NaUAlCr2Br10Cl2 (P21/m) | ML-r²SCAN+U shifted to the HSE06 gap | refractive index at 589 nm 1.92
IrNi2Ba (No. 166) | ML-DFT (r2SCAN) | reflectance (450 nm) 53.5 %
Ag2In2TeS3 (No. 147) | ML-r²SCAN shifted to the HSE06 gap | direct absorption at 589 nm 6.7 per μm
CuNiCaAs2 (No. 119) | ML-DFT (r2SCAN) | elastic constant (C12) 46 GPa